Estimates, from a fitted model

Each compound, then its ML-estimated highest zone-centre phonon frequency [cm⁻¹]
Eu5Ge2As6, 247
TlSb(TeSe3)2, 240
Sc2As3H3O9, 1778
Nb4GeS8, 442
YVS4, 479
CaRh2S4, 371
SnSe3, 253
CaAlSnH (P3m1, trigonal), 1112
Er2Sn2Se0.2O6.8, 748
Cu0.0356Sn0.8544O2, 797
Mg2EuH6, 1498
Sr2Fe0.72Ni0.28TeO6, 758
Sr3PtCN4, 1881
ordered HgTe0.5S0.5, 265
Sr3CrAs3, 292
EuAl3Sr2O8, 861
Ni3Se2S3, 387
Cs2InCu4I8, 191
Sr2BOsO6, 1195
Ba2CdNAs, 493
K3Cd2I9, 162
Ba3Al5Si3H9, 1502
DyHgOF3, 555
KAl2CNO4, 1670